ML estimates for possibly hypothetical materials (not simulated directly):

Sb<sub>2</sub>Co<sub>2</sub>Ga (space group Cmmm, no. 65)
functional: ML-r²SCAN
minimum plasma frequency: 2.59 eV